1. AgGaAl5 in P4/mmm: ML-DFT (r2SCAN) intraband plasma frequency 9.0 eV
2. Co2InSbTa2 in I-42d: ML-r2SCAN+D4 G-modulus 94 GPa